Estimates, from a fitted model

# ML-estimated band gap [eV]; ML-estimated melting point [K]
PrCeS₃ is 1.32 1970
MnTm₂La₂GeS₉ is 2.13 1538
WNiZn₂O₆ is 3.02 1661
Sr₁.₁Ba₀.₉YInS₅ is 2.86 1553
Hg₂Cs₃Cl₇ is 3.74 610
GaBi₀.₂₇As₀.₇₃ is 0.44 1051
K₀.₇Rb₀.₃CoO₂ is 1.31 1394
ZnSm₂Se₄ is 1.87 1587
Tl2Zn3Te4 is 1.39 1049
Bi₄InSe₇ is 0.55 983
Ba4HfAs4 is 0.87 1766
CsY(Te2Se5)2 (P42/nbc) is 1.19 816
Al₀.₉Fe₁.₁O₃ is 2.26 1810
HfMgSe₃ is 1.86 1554
NiTa₂S₄Se₂ is 0.55 1463
BaScCuS2.9Lu0.1 (Cmcm) is 2.05 1587
Nd2.92Sb0.08Mg0.5GeS7 is 2.52 1525
Hg₇.₅As₃.₂N₀.₈Cl₆ is 2.09 547
HoCd₃N₃ is 1.16 1505
MoNbAsO₆ is 1.71 1284
Sb2S2.6Se0.4 is 1.48 815
Pb₁.₂₅Fe₀.₇₅O₅Se is 2.52 1045
BiTbP₂O₈ is 4.39 1504
CrTlTe₂ is 0.08 1106
W₂FeEuO₉ is 3.08 1554
Nd₁.₈La₀.₂HfS₅ is 1.62 1887
In₂Se₃H₆S₁₂ is 2.51 475
Sr₃BiP₃Se₁₂ is 1.91 1037
CoNb₂HfLa₂O₁₁ is 2.45 1948
Cr2Sb4O13 is 2.35 1776
V₂Rb₃ScO₈ is 3.44 1526
Si₀.₉₇Ga₀.₀₃ is 1.09 1411